Approximate values from a learned model for materials that may not exist (not first-principles results).

When Sr2La5PO12 (space group P2_1) is calculated with ML-r2SCAN meta-GGA, the m*_DOS,h is 8.6 m₀. We ran an ML model of an independent-particle absorption spectrum (r2SCAN, shifted to G0W0's gap) on SnGa2GeN4 (space group I-42m) and found that its birefringence Δn at 589 nm is 0.152. When GaPdSbO6 (space group P312) (at 300 K) is calculated with ML-r2SCAN meta-GGA, the lattice thermal conductivity (kL) is 23.2 W/mK. We ran ML-r2SCAN meta-GGA on CdZnSe2 (space group Cm) and found that its second-order elastic constant C12 is 36 GPa. When MnAl2 (space group P4/mmm) is calculated with ML-r2SCAN meta-GGA, the bulk modulus (K) is 92 GPa. When the AlxGa1−xAs (x = 0.25)/Al0.3125Ga0.6875As0.8125P0.1875 interface on GaAs(001) is calculated with ML-HSE06 + SOC, the predicted Eg(first layer) is 1.62 eV. We ran ML-r2SCAN meta-GGA on BaGeO2S (space group Cmcm) and found that its transverse acoustic velocity is 2.33 km/s. When Fe3S2Cl5 (space group Imm2) is calculated with ML-r2SCAN+U+rVV10, the predicted volumetric deformation potential of the energy gap is 0.79 eV.